P6/mmm BaAg5(11-21) on R-3m AgInO2(01-12) by ML-r2SCAN+rVV10 (remark: this method failed a lab check) => work of interfacial separation 1.43 J m-2
Ga37Ge37As10Se16 glass by ML-r2SCAN (remark: a learned potential made the glass) => static dielectric constant ε0 18.7
amorphous Se72Zn28 by ML-r2SCAN+rVV10 (remark: a learned potential made the glass) => mass density 4.59 g/cm^3
Mg4NiIn in Immm by ML-r2SCAN => ωp 4.93 eV
CdCa7O8 in Cm, neutral O vacancy, O-rich by ML-r2SCAN => energy of formation 5.24 eV
Cl4H40N6O10Se15 in Cm by ML-r2SCAN+rVV10 => electron effective mass m* 1.43 m_e
As3Ca2Pd in P6/mmm by ML-r2SCAN => shear modulus μ 26.3 GPa
non-crystalline Zr65Ti18Cu9Si8 by ML-r2SCAN (remark: a learned potential made the glass) => mass density 6.19 g/cm^3
Si/In0.5625Al0.4375As grown on GaP(001) by ML-HSE06 with spin–orbit coupling (remark: this method failed a lab check) => conduction band step from Si to In0.5625Al0.4375As 0.18 eV
InP3/AlGaN2(000-1) by ML-r2SCAN => areal energy density of the interface 1.69 J m-2
Gd2Hf3 in Cmme, (010) surface by ML-r2SCAN => electron work function 2.93 eV
Hf2GeSb in P63/mmc by ML-PBEsol => bulk modulus B0 116 GPa
61.3Y2O3·25.8TiO2·12.9SiO2 glass by ML-r2SCAN (remark: a learned potential made the glass) => estimated band gap (tail states included) 3.58 eV
Cu7LaZn5 in Imm2 by ML-r2SCAN => bulk modulus B0 113 GPa
Mg5Ag2 in Ibam by ML-r2SCAN+rVV10 => bulk modulus B0 54 GPa
Ga11Si2Se87 glass by ML-r2SCAN+D3 (remark: a learned potential made the glass) => form. energy -0.10 eV/atom
Ti2Pd/BAs(110) by ML-r2SCAN => areal energy density of the interface 0.34 J m-2
CrCu2 in P63/mmc by ML-r2SCAN => E_f 0.13 eV/atom
(111) Ag4Ni2Pt3 surface in Fmmm by ML-r2SCAN => electron work function 4.61 eV
(010) FeSe4Te9Zn12 surface in Pmn21 by ML-r2SCAN+rVV10 => E_surf 0.44 J m-2
F-43m AlP(110) on Im-3 CoSb3(110) by ML-r2SCAN+rVV10 (remark: this method failed a lab check) => work of interfacial separation 1.27 J m-2
O5PbSbV in P-1 by ML-r2SCAN => bulk modulus B0 40.4 GPa
F6HgSr2 in Immm by ML-r2SCAN+rVV10 => E_f -3.44 eV/atom
(11-1) B4Eu3Na4RaTe12 surface in P1 by ML-r2SCAN+rVV10 => E_vac − E_VBM 3.42 eV